Machine-learning estimates, not calculations

We ran surrogate r²SCAN+rVV10 on Fm-3m Al(100)/Fm-3m La(111) and found that its W_sep is 2.3 J/m².

We ran surrogate r²SCAN+rVV10 on a film of Rh(001) on SrF2(110) (fluorite structure) (remark: this method failed a lab check: a work of adhesion's change between two substrates) and found that its W_sep is 0.6 J/m².

When I4/mmm Mn2Au(110) on C2/c SnNb2O6(100) is calculated with surrogate r²SCAN+rVV10 (remark: this method failed a lab check: work of separation), the W_sep is 1 J/m².

We ran surrogate r²SCAN+rVV10 on Fm-3m HfC(100)/Pnma BaBr2(100) (remark: this method failed a lab check: work of separation) and found that its W_sep is 0.4 J/m².

When P63/mmc Ti3AlC2(0001) on P-3m1 Sc2C(0001) is calculated with surrogate r²SCAN+rVV10, the W_sep is 3.1 J/m².

We ran surrogate r²SCAN+rVV10 on P4/mmm MnAl(001)/Cmcm YGe(111) and found that its W_sep is 2.5 J/m².

When P63/mmc Ru(10-10)/R32 Ni3S2(10-11) is calculated with surrogate r²SCAN+rVV10, the W_sep is 3.2 J/m².

When P63/mmc Mg(10-10)/R3c BiAlO3(11-20) is calculated with surrogate r²SCAN+rVV10 (remark: this method failed a lab check: work of separation), the W_sep is 2.6 J/m².

When Pa-3 PdAs2(110)/Cmcm VB(010) is calculated with surrogate r²SCAN+rVV10, the W_sep is 3.6 J/m².

We ran surrogate r²SCAN+rVV10 on P42/n Zr3Ge(100)/P-43m Cu3NbSe4(100) (remark: this method failed a lab check: work of separation) and found that its W_sep is 2.1 J/m².

When Pm-3n Nb3Ge(111)/R-3m KLaO2(0001) is calculated with surrogate r²SCAN+rVV10 (remark: this method failed a lab check: work of separation), the W_sep is 0.5 J/m².

When I4/mcm Ta2B(101)/Pnna BiNbO4(010) is calculated with surrogate r²SCAN+rVV10 (remark: this method failed a lab check: work of separation), the W_sep is 2.6 J/m².

We ran surrogate r²SCAN+rVV10 on Pm-3m SmRh(111)/P63/mmc LiNbO2(0001) (remark: this method failed a lab check: work of separation) and found that its W_sep is 1.9 J/m².

When Pm-3m BaNbO3(110)/Pm-3m YPt3(110) is calculated with surrogate r²SCAN+rVV10, the W_sep is 2.8 J/m².

When P63/mmc Ru(10-10)/Pnma CaH2(100) is calculated with surrogate r²SCAN+rVV10 (remark: this method failed a lab check: work of separation), the W_sep is 2.4 J/m².

We ran surrogate r²SCAN+rVV10 on Fm-3m HfN(100)/Fm-3m LaSb(100) and found that its W_sep is 1.4 J/m².

We ran surrogate r²SCAN+rVV10 on R-3c LaCuO3(01-12)/R-3m KPrS2(10-14) (remark: this method failed a lab check: work of separation) and found that its W_sep is 1.7 J/m².

When P63mc ZnO(0001)A/F-43m SiC(111)B is calculated with surrogate r²SCAN+rVV10, the W_sep is 5.8 J/m².

When a film of Na(110) on IrO2(100) (rutile structure) is calculated with surrogate r²SCAN+rVV10 (remark: this method has passed no lab check, and failed one on pairs that react), the W_sep is 2.3 J/m².

When Fm-3m PtSn2(111)/Fm-3m Au(100) is calculated with surrogate r²SCAN+rVV10, the W_sep is 1.8 J/m².

When Pbcn Mo2C(101)/Fm-3m Rb2SnCl6(111) is calculated with surrogate r²SCAN+rVV10 (remark: this method failed a lab check: work of separation), the W_sep is 1.7 J/m².

When Fd-3m HfW2(111)/P63/mmc Be(0001) is calculated with surrogate r²SCAN+rVV10, the W_sep is 4.5 J/m².

When P63mc CdSe(0001)A on P63/mmc Li3As(10-10) is calculated with surrogate r²SCAN+rVV10, the W_sep is 1.1 J/m².

We ran surrogate r²SCAN+rVV10 on I4/mmm Gd2BiO2(101)/Fm-3m Ag(100) and found that its W_sep is 1.1 J/m².